* Hf5Ge3 on GaAs(110): ML-DFT-r2SCAN interfacial energy γ 0.5 J/m²
* Sc2CdS4 thiospinel: ML-DFT-r2SCAN effective mass of holes 0.9 m_0
* ScPt2Si (Cmcm): ML-DFT-r2SCAN (remark: without LO-TO splitting) maximum zone-center phonon frequency (no LO-TO splitting) 406 cm^-1
* ZrRb2Ge3I2O8 (C2/m, #12): ML-r2SCAN+rVV10 predicted energy band gap 2.9 eV